Machine-learning estimates, not calculations

Formula  Space group  System  Method  Remark  Result
argutite (GeO2)  -  complex of the Sb-on-Ge substitution and substitutional La on the Ge site at nearest-neighbour separation  estimated HSE06  -  binding energy (positive if they attract) (Fermi level at mid-gap) 0.41 eV
4H-SiC  P63mc  1NN complex of Mg occupying one Si site with a single Sc atom replacing C  ML-estimated HSE06  -  binding energy of the +2 complex 2.69 eV
Hf0.5Zr0.5O2 in hafnia's polar orthorhombic form, with Hf and Zr in alternate (001) planes  -  Cu_Hf substitutional defect adjacent to a single Zr vacancy  estimated HSE06  shallow levels aren't counted  E_C − ε(-3/-4) 3.36 eV
c-BN  -  W_B-Y_B complex  ML-predicted HSE06  -  binding energy when E_F lies at the conduction band's bottom 0.83 eV
β-Si3N4  -  single Si atom replacing N immediately neighbouring substitutional Ga on the N site  ML-HSE06  -  neutral complex dissociation energy 2.09 eV
α-Al2O3  -  Ga substituting for Al and the N_O substitutional defect on neighbouring sites  ML-predicted HSE06  shallow levels aren't counted  -1/-3 charge-state transition energy above the VBM 8.05 eV
monoclinic HfO2  -  Al at a Hf site paired with a N atom at an interstitial site  ML-HSE06  shallow levels aren't counted  +2/+1 charge-state transition energy above the VBM 1.72 eV
wurtzite ZnO  -  diffusing Cu interstitials [+2]  ML-estimated HSE06  -  kinetic barrier to long-range diffusion 0.62 eV